Machine-learning estimates, not calculations

quartz (SiO2) (space group P3221), Si–P complex (Si(i)–P(Si)) by ML-HSE06 hybrid DFT -> pair binding energy (EF = Ev + Eg/2, energy cost of separating the pair) 0.97 eV
4H-SiC, vanadium replacing Si neighboring Be replacing Si by ML-HSE06 hybrid DFT -> pair binding energy (Be(Si)[−1] + vanadium(Si)[+1] ⇌ (Be(Si)–vanadium(Si))[0], energy cost of separating the pair) 0.72 eV
HfO2 (space group Pca21), Ta–Lu complex (Ta(Hf)–Lu(Hf)) by estimated HSE06 hybrid DFT -> pair binding energy (Lu(Hf)[−1] + Ta(Hf)[−2] ⇌ (Lu(Hf)–Ta(Hf))[−3], energy cost of separating the pair) -0.07 eV
alpha-GaN, P–Ag complex (P(Ga)–Ag(Ga)) by ML-HSE06 hybrid DFT -> pair binding energy (n-type limit, EF = Ec, energy cost of separating the pair) 1.69 eV
h-BN, Se–Be complex (Se(N)–Be(B)) by ML-predicted HSE06 hybrid DFT -> pair binding energy (Be(B)[0] + Se(N)[+1] ⇌ (Be(B)–Se(N))[+1], energy cost of separating the pair) 1.4 eV
2H-MoS2 (space group P63/mmc), P on S's site next to Sr on Mo's site by ML-HSE06 hybrid DFT -> pair binding energy (EF = Ev + Eg/2, energy cost of separating the pair) 0.19 eV
monoclinic Ga2O3, Ga–Te complex (Ga(i)–Te(O)) by estimated HSE06 hybrid DFT -> pair binding energy (Fermi level at the host's own trapped hole's level, energy cost of separating the pair) -2.25 eV
α-Al2O3 (space group R-3c), Na–C complex (Na(i)–C(Al)) by ML-HSE06 hybrid DFT -> pair binding energy (C(Al)[−3] + Na(i)[0] ⇌ (C(Al)–Na(i))[−3], energy cost of separating the pair) 3.71 eV
β-Si3N4, Ge–Ga complex (Ge(Si)–Ga(Si)) by ML-predicted HSE06 hybrid DFT -> pair binding energy (Ga(Si)[−1] + Ge(Si)[−2] ⇌ (Ga(Si)–Ge(Si))[−3], energy cost of separating the pair) -0.85 eV
InGaZnO4 (space group P2/m), Ti–Mg complex (Ti(In)–Mg(In)), ordered arrangement of the alloy atoms by ML-HSE06 hybrid DFT -> pair binding energy (Mg(In)[0] + Ti(In)[+1] ⇌ (Mg(In)–Ti(In))[+1], energy cost of separating the pair) 0.1 eV
Ge-I, Ru–Bi complex (Ru(Ge)–Bi(Ge)) by ML-estimated HSE06 hybrid DFT -> pair binding energy (Bi(Ge)[+1] + Ru(Ge)[+1] ⇌ (Bi(Ge)–Ru(Ge))[+2], energy cost of separating the pair) 0 eV
monoclinic ZrO2 (space group P21/c), Mn–Ca complex (Mn(Zr)–Ca(Zr)) by ML-HSE06 hybrid DFT -> pair binding energy (Ca(Zr)[0] + Mn(Zr)[+2] ⇌ (Ca(Zr)–Mn(Zr))[+2], energy cost of separating the pair) 0.5 eV